Surrogate-model predictions (not calculations):

| Compound | Space group | Case | Method | Remark | Result |
|---|---|---|---|---|---|
| LiNb3O8 | P21/c | - | ML-r2SCAN | - | static dielectric constant ε0 31.9 |
| tetragonal thallium gallium telluride | No. 122 | Ga-on-Te antisite (Ga_Te) | ML-HSE06 | further charges may be stable | charge-state transition level (0/-) referenced to the VBM 0.68 eV |
| a-SiO2/a-HfO2 (oxide layer: 75% Sc + 25% Pr) | - | - | ML-r2SCAN | a learned potential made the glass; this method failed a lab check; the HfO2 is largely crystalline | shift in threshold voltage -0.268 V |
| a-Ba0.55Zr0.34Ta0.11O1.5 | - | - | ML-r2SCAN | a learned potential made the glass | static dielectric constant 16.5 |
| cubic Rh6MgY5 | No. 227 | - | ML-r2SCAN | - | incompressibility 116 GPa |
| a-Hf0.79Si0.18Nb0.03O2.02 | - | - | ML-r2SCAN with HSE06's shift | a learned potential made the glass; this method failed a lab check | estimated Tauc gap 4.93 eV |
| β-AlGaO3/β-Lu1.75Sc0.25O3 heterojunction (substrate: β-AlGaO3(010)) | - | - | an ML model of a dielectric-dependent hybrid + SOC | this method failed a lab check | conduction-band offset (β-Sc0.25Lu1.75O3 minus β-AlGaO3) 0.67 eV |
| tetragonal RuNb8 | No. 139 | - | ML-r2SCAN | - | incompressibility 192 GPa |